Estimated by a model fitted to DFT

Fm-3m YB12(111) on Fm-3m Ca(100) by ML-r²SCAN+rVV10 → interfacial work of separation 2.95 J/m2
MgCu2-type ZrW2(111) with a cubic PdCu3(111) overlayer by ML-r²SCAN+rVV10 → interfacial work of separation 4.46 J/m2
I41/amd Mo2N(001) on R-3m NaTlO2(10-14) by ML-r²SCAN+rVV10 (remark: this method failed a lab check: work of separation) → interfacial work of separation 2.56 J/m2
tetragonal Ba3In2O6(001) with an α-GaGeTe(0001) overlayer by ML-r²SCAN+rVV10 → interfacial work of separation 0.28 J/m2
Fm-3m Cu(100) on Pm-3m VIr3(110) by ML-r²SCAN+rVV10 → interfacial work of separation 3.91 J/m2
Pm-3m PdCu3(110) on Fm-3m ZrO2(110) by ML-r²SCAN+rVV10 (remark: this method failed a lab check: work of separation) → interfacial work of separation 1.89 J/m2
tetragonal NbAs(001) with a trigonal PtSe2(0001) overlayer by ML-r²SCAN+rVV10 → interfacial work of separation 2.29 J/m2
SiO2(001) [P4_12_12] with a PbFCl-type NdSF(001) overlayer by ML-r²SCAN+rVV10 → interfacial work of separation 1.29 J/m2
TaN(11−20) (ε-TaN structure) with a Ga(010) overlayer by ML-r²SCAN+rVV10 (remark: this method has passed no lab check, and failed one on pairs that react) → interfacial work of separation 1.44 J/m2
orthorhombic perovskite YScO3(001) with a sulvanite-type Cu3VSe4(110) overlayer by ML-r²SCAN+rVV10 → interfacial work of separation 0.98 J/m2
B-terminated MgB2(0001) (aluminium diboride type) with a Cu(001) overlayer by ML-r²SCAN+rVV10 (remark: this method has passed no lab check, and failed one on pairs that react) → interfacial work of separation 4.16 J/m2
TiO2(101) [I4_1/amd] with an orthorhombic Cu3Sn(100) overlayer by ML-r²SCAN+rVV10 (remark: this method failed a lab check: work of separation) → interfacial work of separation 0.47 J/m2
OsB2(110) (ruthenium diboride type) with a Be(0001) overlayer by ML-r²SCAN+rVV10 (remark: this method has passed no lab check, and failed one on pairs that react) → interfacial work of separation 3.9 J/m2
hexagonal TiB2(0001) with a rhombohedral Ti8C5(0001) overlayer by ML-r²SCAN+rVV10 → interfacial work of separation 8.49 J/m2
P63/mmc Cr2AlC(10-10) on Fm-3m Au(110) by ML-r²SCAN+rVV10 → interfacial work of separation 2.23 J/m2
orthorhombic Ba2ZnSb2(110) with a tetragonal Sn(101) overlayer by ML-r²SCAN+rVV10 (remark: this method failed a lab check: work of separation) → interfacial work of separation 0.81 J/m2
cubic GaN(110) with a cubic Nb3Sn(100) overlayer by ML-r²SCAN+rVV10 (remark: this method failed a lab check: work of separation) → interfacial work of separation 2.62 J/m2
rhombohedral CuRhO2(01-12) with a CrB-type NiB(010) overlayer by ML-r²SCAN+rVV10 (remark: this method failed a lab check: work of separation) → interfacial work of separation 2.48 J/m2
orthorhombic Cs2Se3(010) with a cubic LaCd(100) overlayer by ML-r²SCAN+rVV10 (remark: this method failed a lab check: work of separation) → interfacial work of separation 1.95 J/m2
cubic ZnSe(111)B with a hexagonal Mg(0001) overlayer by ML-r²SCAN+rVV10 (remark: this method failed a lab check: work of separation) → interfacial work of separation 0.99 J/m2
NaCl-type InTe(100) with a cubic PtSn2(110) overlayer by ML-r²SCAN+rVV10 → interfacial work of separation 0.73 J/m2
hexagonal AlN(10-10) with a tetragonal Zr2Ni(101) overlayer by ML-r²SCAN+rVV10 (remark: this method failed a lab check: work of separation) → interfacial work of separation 3 J/m2
orthorhombic Ni2Si(100) with a cubic Ni3Ge(110) overlayer by ML-r²SCAN+rVV10 → interfacial work of separation 4.87 J/m2
tetragonal CoGa3(111) with a cubic Laves phase YRh2(111) overlayer by ML-r²SCAN+rVV10 → interfacial work of separation 3.56 J/m2